ML-r2SCAN gives SnRb (space group I41/acd) an effective mass of a hole (m*h) of 0.9 m₀.

ML-r2SCAN gives ScThHf2Ge3N9 (space group P-1) an effective mass of a hole (m*h) of 1.3 m₀.

ML-r2SCAN+rVV10 predicts that B30H32N2O2S2Si2 (space group P-1) has an effective mass of a hole (m*h) of 11 m₀.

ML-r2SCAN+rVV10 gives Ra9Ge3S5O10 (space group R3) an effective mass of a hole (m*h) of 8 m₀.